Predictions of a model fitted to DFT for materials that may not exist (not first-principles results):

Task: estimate the ML-r2SCAN+rVV10 result for orthorhombic Ru5Si3(110) with a cubic AuZn(110) overlayer (remark: this method failed a lab check).
Answer: work of separation W_sep 3.4 J m⁻²

Task: estimate the ML-r2SCAN with HSE06 band edges result for C on O's site in Ba2NiO3 [C2/c] (in the growth that favours it most) (remark: further charges may be stable).
Answer: formation energy for EF in the middle of the band gap 5.4 eV

Q: What does ML-HSE06 give for a (111)-oriented surface of serrabrancaite (MnPO4·H2O) (from the bulk band edges)?
A: The ionization potential is 9.1 eV.

Task: estimate the ML model of the study of a defect (r2SCAN, against HSE06's band edges) result for an interstitial H atom (H_i) in Hf3GeO8 [P1] (remark: further charges may be stable).
Answer: defect formation energy at mid-gap under the most favorable growth conditions 0.9 eV

Q: What does ML-HSE06 give for AlScY2H4O5 [P-1]?
A: The optical permittivity ε_opt is 3.7.

Task: estimate the ML-r²SCAN result for AuPdLa2O6 [C2/m].
Answer: G-modulus 39 GPa

Q: What does ML-r2SCAN with HSE06 band edges give for a CuS2 contact to O-terminated diamond(001) (remark: this method failed a lab check)?
A: The n-type Schottky barrier height is 2.3 eV.

Task: estimate the ML-r2SCAN+rVV10 result for 1L SnO/TaN(100).
Answer: unrelaxed separation energy per unit area 1.6 J m⁻²